Rough figures, taken from calculations and perturbed at random

With approximate HSE06, we obtain for a complex of a carbon atom occupying an oxygen site and hafnium in place of one aluminum atom in corundum (Al2O3) a binding energy (positive if they attract) (C_O(-2) + Hf_Al(+1) → C_O–Hf_Al(-1)) of 1.65 eV.
Calculations on a Ta_Hf substitution beside Si at a Hf site in polar orthorhombic HfO2 (Pca21) with approximate HSE06 (remark: some electrons of Si_Hf–Ta_Hf(-4) may be the host's own; some electrons of Si_Hf–Ta_Hf(-6) may be the host's own; Si_Hf–Ta_Hf(-6) may not be converged; the host may rearrange around Si_Hf–Ta_Hf(-6); the host may rearrange around Si_Hf–Ta_Hf(-4)) yield a transition level above valence band (-4/-6) of 5.94 eV.